Estimates, from a fitted model

For each compound: ML-estimated stiffness coefficient C44 [gigapascals]; ML-estimated volume per atom [Å³]
calcium erbium fluoride Ca0.97Er0.03F2.038: 34, 13.6
H2Li3Na3O13S3: 24, 11.0
Cl5Si3 (I4/mcm): 3.8, 28
CeNi8OGe4 (I4/mcm): 70, 13.1
potassium palladium bromide K2PdBr6: 9, 30
Hf0.48Mn0.52 intermetallic: 70, 16.4
molybdenum tin phosphide Mo5SnP2: 100, 15.2
nickel hydride NiH2: 78, 5.8
Sb4Si3: 34, 28
Ti0.9V0.1 intermetallic: 47, 17.2
Ba3Ti3Al2O12: 63, 13.7
Nb0.33Mo0.67: 66, 16.6
sodium calcium fluoride NaCaF3: 27, 13.8
DyFO (R-3m, No. 166): 71, 13.1
Ti0.98Al0.02 (P63/mmc): 50, 17.6
FePH6: 23, 8.4
B10C4Ca3Co29: 100, 10.1
cesium thulium indium sulfide CsTm2InS5: 23, 26
GeO4Ti: 90, 10.1
Br3Ca2Cs5I6: 4.4, 47
B2Cr5Ge: 160, 10.6
Zn0.08CrFeCu0.92O4: 76, 10.2
La1.2Sr0.8CuO4: 65, 13.3
Ti0.41V0.59 intermetallic (Im-3m, No. 229): 38, 15.4